Estimates, from a fitted model

# ML-estimated band gap energy [eV]; ML-estimated thermal conductivity [W m⁻¹ K⁻¹]
I4̄2d CuGa₀.₆In₀.₄S₂ | 1.95 3.81
Ama2 Ba₀.₉₉Sr₀.₀₁HgGeSe₄ | 2.46 0.53
NbMn2Cl6 | 2.64 1.63
Li₀.₅Na₀.₅MnO₄ | 2.00 2.76
ZnIn₂Se₂Te₂ | 1.59 1.81
In0.72Ga0.28P | 1.68 16.0
GdBi(SbO4)2 | 3.26 2.38
Al₀.₇₇In₀.₂₃As₀.₅Sb₀.₅ | 1.50 6.2
Nb₂Cu₃AsS₁₁ | 1.61 1.99
Cu2.05Cr0.0098Fe0.9702Sn0.99Se4 | 1.13 2.38
ordered TlTe₀.₅Se₁.₅ | 1.13 0.438
Zr₀.₉₃Ba₀.₀₇O₂ | 5.30 4.11
Sn₄Ga₂BiCl₇ | 2.27 0.68
AlI₂.₂₅Cl₀.₇₅O₉ | 4.71 1.29
K₆Ta₀.₇₃Nb₃.₂₇S₂₅ | 1.95 1.07
Gd0.4La0.6Cu3S3 | 1.56 0.88